However they are worded, all statements below give machine-learned estimates of the named method's results, not calculations or measurements. Some random noise has been added.

Using ML-predicted HSE06, we find that the association energy for neutral defects (isolated defects minus complex) for Mn_i-Bi_O in cubic Sc2O3 is 2.59 eV.
The predicted bulk-to-interface segregation energy for Sn at a site normally held by Ge where TaGe2 meets Ge(110) (remark: an idealized interface), using ML-predicted r²SCAN, is -0.5 eV.
When the nearest-neighbour configuration of Si occupying one Mo site and Ru on the Mo sublattice in ML MoS2 is treated with ML-predicted HSE06, the defect binding energy (pair and separate parts all uncharged, positive means bound) is 1.26 eV.
In this work, the interstitial detachment energy (cost of moving the added interstitial far from the cluster, all species neutral) for one Pt atom in an interstitial position trapped by a vacancy whose nearest neighbours include two N in diamond cubic silicon (Fd-3m) at the ML-predicted HSE06 level is about 3.1 eV.
For the Hf interstitial next to a Na-for-Ti substitution (Hf$_{\mathrm{i}}$–Na$_{\mathrm{Ti}}$) in antiferrodistortive TiSrO$_3$, the binding energy of the complex (positive means attraction) for neutral defects at the ML-predicted HSE06 level of theory is 8.6 eV.
